Crystal & Method & Energy per unit area to separate the interface into unrelaxed slabs [J m⁻²] \\
\hline
palladium(100)–monolayer zirconium disulfide interface & ML-r2SCAN+rVV10 & 1.79 \\
tantalum disulfide–monolayer h-BN interface & ML-r2SCAN+rVV10 & 0.28 \\
monolayer ZrS3 on VN(100) & ML-r2SCAN+rVV10 & 0.71 \\
iridium oxide (110)–monolayer molybdenum ditelluride interface & ML-r2SCAN+rVV10 & 0.55 \\
ruthenium(0001)–monolayer bismuth oxychloride interface & ML-r2SCAN+rVV10 & 0.58 \\
bismuth(01$\bar{1}$2)–monolayer palladium disulfide interface & ML-r2SCAN+rVV10 & 0.37 \\
cadmium(10$\bar{1}$0)–monolayer hafnium diselenide interface & ML-r2SCAN+rVV10 & 0.43 \\
ruthenium(10$\bar{1}$1)–monolayer α-In$_2$Se$_3$ (octahedral indium down) interface & ML-r2SCAN+rVV10 & 3.69 \\
platinum ditelluride–monolayer hafnium diselenide interface & ML-r2SCAN+rVV10 & 0.26 \\
antimony(01$\bar{1}$2)–monolayer MoSSe (Se side down) interface & ML-r2SCAN+rVV10 & 0.36 \\
niobium carbide (100)–monolayer bismuth oxyiodide interface & ML-r2SCAN+rVV10 & 0.46 \\
platinum(100)–monolayer bismuth oxyiodide interface & ML-r2SCAN+rVV10 & 0.97 \\